Estimates from a network trained on simulations for possibly hypothetical materials (not simulated directly):

* intermetallic Y3Nb3Pd2Au in #189: ML-DFT-r2SCAN elastic stiffness constant C11 161 GPa
* intermetallic La3Ir2Al4 in #12: ML-DFT-r2SCAN elastic stiffness constant C11 109 GPa
* NiPdOs2 in P4/mmm: ML-DFT-r2SCAN elastic stiffness constant C11 475 GPa
* La3Sc2B3O12 in #15: ML-DFT-r2SCAN elastic stiffness constant C11 257 GPa